Estimated by a model fitted to DFT

Within ML-HSE06, Mn migration by the vacancy mechanism in ZnTe (F-43m) (zinc-blende, on Zn's site, paired with a vacancy of Zn, charge -1) is found to have a migration barrier of 1.35 eV.
Sn migration by the interstitial mechanism in LaAlO3 (R-3c) (rhombohedral, charge 0) was studied in estimated r2SCAN, where its migration barrier equals 1.06 eV.
Within surrogate r2SCAN, P hopping between interstitial positions in CdTe (charge state +1) is found to have a migration barrier of 0.59 eV.
Ge migration by the interstitial mechanism in CaF2 (Fm-3m) (fluorite-type, charge +2) was studied in estimated r2SCAN, where its migration barrier equals 1.77 eV.
Within ML-estimated r2SCAN, Y hopping between interstitial positions in tetragonal ZrO2 (P42/nmc) (charge state +3) is found to have a migration barrier of 2.48 eV.
Within estimated HSE06, the N–vacancy pair moving on the C sublattice in 3C-SiC (F-43m) (charge state +3) is found to have a migration barrier of 4.77 eV.
Be migration by the vacancy mechanism in Si (Fd-3m) (diamond-cubic, on Si's site, paired with a vacancy of Si, charge +2) was studied in surrogate r2SCAN, where its migration barrier equals 1.49 eV.
Cl hopping between interstitial positions in InP (charge state +3) was studied in ML-HSE06, where its migration barrier equals 1.73 eV.
Sb hopping between interstitial positions in diamond-cubic C (Fd-3m) (charge state +3) was studied in ML-HSE06, where its migration barrier equals 5.42 eV.
Within estimated r2SCAN, N hopping between interstitial positions in Nb is found to have a migration barrier of 1.13 eV.
Within surrogate r2SCAN, Au hopping between interstitial positions in zinc-blende BAs (F-43m) (charge state +1) is found to have a migration barrier of 1.2 eV.
The vanadium–vacancy pair moving on the Ge sublattice in Ge (charge state -2) was studied in estimated r2SCAN, where its migration barrier equals 0.95 eV.
Within surrogate r2SCAN, Pd hopping between interstitial positions in zircon-type ZrSiO4 (I41/amd) (charge state +3) is found to have a migration barrier of 0.8 eV.
Ge migration by the interstitial mechanism in AlAs (F-43m) (zinc-blende, charge +1) was studied in ML-predicted HSE06, where its migration barrier equals 1.16 eV.
Within estimated r2SCAN, Bi hopping between interstitial positions in ordered zinc-blende Si0.5Ge0.5 (F-43m) (charge state -1) is found to have a migration barrier of 1.38 eV.
Ge migration by the interstitial mechanism in GaN (P63mc) (wurtzite, charge 0) was studied in surrogate r2SCAN, where its migration barrier equals 1.12 eV.